At 300 K, AgIO2Sn2 has an ML-estimated ΔH_f of -0.9 eV/atom.
At 300 K, Cs3CeI6 has an ML-estimated point of fusion of 915 K.
At 300 K, GaTe3Pt has an ML-estimated thermal conductivity of 2.4 W/(m K).
At 300 K, Ag0.99Li0.01YGeO4 has an ML-estimated bandgap of 3.4 eV.
At 300 K, Gd2CdO4 has an ML-estimated longitudinal sound velocity v_L of 5.1 km·s⁻¹.
At 300 K, CsIHgBr2 has an ML-estimated bandgap of 3.0 eV.
At 300 K, Ta0.5346Mn0.0054Co0.37Si0.09 has an ML-estimated Youngs modulus of 350 GPa.
At 300 K, Sr2PN3 has an ML-estimated bandgap of 2.9 eV.